Crystal  Space group  System  Theory  Remark  Result
Zr4TiZn  Cmmm  (010) surface  ML-RPBE  -  RPBE adsorption energy of CO -3.17 eV
K$_6$AmPaF$_{16}$  No. 157  -  ML-DFT (r2SCAN)  -  bulk modulus B$_0$ 31.8 GPa
Mg32BeV7O40  P4/m  (100) surface  ML-DFT (r2SCAN)  -  ionization energy 1.94 eV
cubic FeS$_2$ (100)/monoclinic InNbO$_4$ (110), fit 2  -  -  ML-r²SCAN+rVV10 with HSE06 band edges  -  valence-band edge of FeS$_2$ above that of InNbO$_4$ 1.80 eV
Nb$_{28}$GaCo$_2$Pt$_3$  No. 47  -  ML-DFT (r2SCAN)  -  formation energy -0.19 eV atom⁻¹
lapieite (CuNiSbS$_3$)  -  iron-on-nickel substitution (FeNi)  ML-hybrid DFT (HSE06)  further charges may be stable  E(0/−) - E$_{VBM}$ 1.21 eV
vanadium oxyphosphate  No. 62  -  ML-DFT (r2SCAN)  -  m$_e$* 3.7 m_0
TiO$_2$-WO$_3$-B$_2$O$_3$ glass (38.2 mol% WO$_3$ and 12.4 mol% B$_2$O$_3$, balance TiO$_2$)  -  -  ML-r²SCAN with HSE06's shift  a learned potential made the glass; this method failed a lab check  estimated Tauc bandgap E$_g$ 4.10 eV
B$_2$O$_3$-TiO$_2$-La$_2$O$_3$-Al$_2$O$_3$ glass (37.5 mol% B$_2$O$_3$, 13.3 mol% La$_2$O$_3$ and 5.5 mol% Al$_2$O$_3$, balance TiO$_2$)  -  -  ML-DFT (r2SCAN)  a learned potential made the glass  static relative permittivity ε$_r$ 13.0
Ca$_3$BeAl$_8$S$_{16}$  No. 147  -  ML-DFT (r2SCAN)  -  ε$_∞$ 4.62
LaY$_2$GaO$_6$  No. 9  -  ML-DFT (r2SCAN)  -  m$_e$* 0.57 m_0
hexagonal WSe$_2$ (0001)/tetragonal SnO$_2$ (110), fit 3  -  -  ML-r²SCAN+rVV10 with HSE06 band edges  -  valence-band edge of WSe$_2$ above that of SnO$_2$ 3.17 eV
molybdenum  -  isolated Ni solute atom  ML-DFT (r2SCAN)  -  solution enthalpy referenced to the pure solute element 0.87 eV
Mg$_3$Tl$_3$Au$_9$S$_{10}$  No. 15  vacancy-mediated thallium self-diffusion, ion charge: 3, path: the easiest  ML-r²SCAN+rVV10 on a learned potential's paths  -  diffusion energy barrier 0.99 eV
Ni$_3$Ir  No. 185  -  ML-DFT (r2SCAN)  -  G 99 GPa
Sr$_2$InSbS$_5$  No. 36  -  ML-r²SCAN+rVV10  without LO-TO splitting  highest-frequency Γ mode without LO–TO splitting 351 cm^-1